Predictions of a model fitted to DFT for possibly hypothetical materials (not first-principles results):

ML-r2SCAN with spin–orbit coupling predicts that CaTiO3 in I4/mcm has a r2SCAN gap with SOC of 2.7 eV.
ML-r2SCAN with spin–orbit coupling predicts that C12H12F4O8Mn in No. 2 has a r2SCAN gap with SOC of 2.5 eV.